Machine-learning estimates for materials that may not exist (not first-principles results)

ML-r2SCAN+rVV10 predicts that Ca8(OH)14Te·H2O (space group P1) has a 13 component of the elastic stiffness tensor in Voigt notation of 33 GPa.
ML-r2SCAN meta-GGA gives In11Co (space group Immm) a 13 component of the elastic stiffness tensor in Voigt notation of 39 GPa.
ML-r2SCAN+U gives LiTa2Mn3FeO10 (space group P6_3/m) a 13 component of the elastic stiffness tensor in Voigt notation of 97 GPa.
ML-r2SCAN meta-GGA predicts that Sr3Ga3Al2 (space group Cmcm) has a 13 component of the elastic stiffness tensor in Voigt notation of 21 GPa.
ML-r2SCAN meta-GGA gives Mn2RuTe6 (space group C2/m) a 13 component of the elastic stiffness tensor in Voigt notation of 24 GPa.
ML-r2SCAN meta-GGA gives Dy9Mg3Ru2 (space group P-3m1) a 13 component of the elastic stiffness tensor in Voigt notation of 28 GPa.
ML-r2SCAN meta-GGA predicts that Cr2MnC (space group Pm) has a 13 component of the elastic stiffness tensor in Voigt notation of 67 GPa.
ML-r2SCAN meta-GGA gives ZrB2 (zirconium diboride) (space group I4_1/amd) a 13 component of the elastic stiffness tensor in Voigt notation of 111 GPa.
ML-r2SCAN meta-GGA gives Ba2Zr8AlPPt8Au2 (space group R-3m) a 13 component of the elastic stiffness tensor in Voigt notation of 68 GPa.
ML-r2SCAN+U gives NaFeF4 (sodium tetrafluoroferrate) (space group P4/mmm) a 13 component of the elastic stiffness tensor in Voigt notation of 34 GPa.
ML-r2SCAN meta-GGA predicts that Ca2Ni2Ga3 (space group C2/m) has a 13 component of the elastic stiffness tensor in Voigt notation of 41 GPa.
ML-r2SCAN meta-GGA predicts that Ta15Fe16Co12C5 (space group P-3m1) has a 13 component of the elastic stiffness tensor in Voigt notation of 137 GPa.